This document contains no calculations or measurements, only machine-learned estimates of what each named method would give. Some random noise has been added.

Going by surrogate HSE06, the neutral-pair binding energy (positive when the pair is more stable than its separate neutral parts) for the C interstitial as a nearest neighbour of an interstitial B atom in germanium should be 2.90 eV.
Density functional theory with surrogate r2SCAN puts the solute segregation energy (energy with the dopant at its preferred interface site less that with it in the semiconductor) for the TaGe2/Ge(111) heterointerface hosting Bi at a site normally held by Ge (remark: an idealized interface) at -1.46 eV.
In this work, the defect-defect binding energy for rutile GeO2 with substitutional Ru on the Ge site sitting right next to substitutional Cd on the Ge site (remark: all defects neutral) at the surrogate HSE06 level is 1.5 eV.
If you need the segregation energy (best interface site versus semiconductor bulk, negative values favour pile-up) for the Ni_i defect where NbSi2 (CrSi2 type) meets Ge(110) (remark: an idealized interface), surrogate r2SCAN gives about -2.1 eV.
For In(101)/NiSi(011) (MnP structure) with a sheet density of 1.3e15 H atoms per cm² between film and substrate (remark: this method has passed no lab check, and failed one on pairs that react), surrogate r2SCAN+rVV10 gives the separation energy per unit area (after relaxation, impurity kept on the side that minimizes the energy) as 0.7 J/m2.
Here the dopant segregation energy (positive if the dopant prefers the semiconductor interior to every interface site) for one Cu atom in an interstitial position at the interface of Ge(001) with an overlayer of La3Se4 (remark: an idealized interface) is given by surrogate r2SCAN as -1.30 eV.
What does surrogate HSE06 give for the binding energy (separated minus paired, all defects neutral) of the Co interstitial next to one Sc atom in place of a host Sn atom in SnO2 (P42/mnm)? about 3.3 eV.
